Within ML-r²SCAN, amorphous Hf36Al30P34 (remark: a learned potential made the glass) is found to have an E_form of -0.73 eV/atom.

Within ML-r2SCAN+rVV10, a-Ta0.53Nb0.17Ga0.17Hf0.13O2.265 (remark: a learned potential made the glass) is found to have an E_form of -2.94 eV/atom.

a-Zr0.51Si0.44Pb0.05O1.95 was studied in ML-r2SCAN+rVV10 (remark: a learned potential made the glass), where its E_form equals -3.25 eV/atom.

a-Zr0.74Si0.19N0.07 was studied in ML-r²SCAN (remark: a learned potential made the glass), where its E_form equals -0.53 eV/atom.